# Estimates from a network trained on simulations for possibly hypothetical materials (not calculations)

| crystal | symmetry | system | theory | remark | result |
|---|---|---|---|---|---|
| a-Ge56Sb19Se25 | - | - | ML-r2SCAN with HSE06's shift | a learned potential made the glass; this method failed a lab check | predicted Tauc gap 0.37 eV |
| CaMg2N2(0001)/LaOF(101) junction, lattice match 2 | - | - | ML-r2SCAN+rVV10 | this method failed a lab check | work of separation W_sep 0.85 J/m² |
| Pd(001) coating on olivine-type Mg2SiO4(100) | - | - | ML-r2SCAN+rVV10 with HSE06 band edges | - | n-type Schottky barrier height 3.99 eV |
| hexagonal C(0001)/hexagonal MoS2(0001) junction | - | - | ML-r2SCAN+rVV10 | this method failed a lab check | work of separation W_sep 0.34 J/m² |
| Na2CeTlF6 | R3 | - | ML-r2SCAN+U | - | predicted electronic band gap 2.05 eV |
| LaSi3N4 | Pm-3m | (211) surface plane | ML-LDA | - | specific surface energy 0.48 J/m² |
| La3CuPN5 | C2221 | - | ML-DD-r2SCANH with spin-orbit coupling | - | predicted electronic band gap 1.50 eV |
| Al(110) contact to α-In2Se3 monolayer (tetrahedral In down) | - | - | ML-r2SCAN+rVV10 | - | energy per unit area to separate the interface into unrelaxed slabs 0.71 J/m² |